Task: estimate the ML-r2SCAN meta-GGA result for hexagonal TiPtIr (P6_3/mmc).
Answer: bulk modulus B 266 GPa

Q: What does ML-r2SCANh give for beta-cadmium uranate (remark: without LO-TO splitting)?
A: The highest optical phonon frequency at Γ is 761 cm^-1.

Task: estimate the ML-HSE06 hybrid DFT result for monoclinic C14H10N2O(010) (P2_1) (from the bulk band edges).
Answer: ionisation energy 5.8 eV

Q: What does ML-r2SCAN+rVV10 give for Fm-3m ScN(100) on F-43m CdS(100) (remark: this method failed a lab check)?
A: The W_sep is 0.9 J m-2.

Q: What does ML-r2SCAN+rVV10 with HSE06 band edges give for monolayer α-In2Se3 (tetrahedral In down) on NbN(100) (remark: this method failed a lab check)?
A: The E_c − E_F at the interface is 0.0 eV.

Q: What does ML-r2SCAN meta-GGA give for monoclinic Sr3NbZn4CrFe (Pm)?
A: The estimated bandgap is 0.0 eV.

Task: estimate the ML-r2SCAN+U and HSE06 result for Zn3Be9O16 (P-4m2).
Answer: ε_s 7

Task: estimate the ML-r2SCAN meta-GGA result for amorphous Fe72Ga17B11 oxide (remark: a learned potential made the glass).
Answer: static dielectric constant 13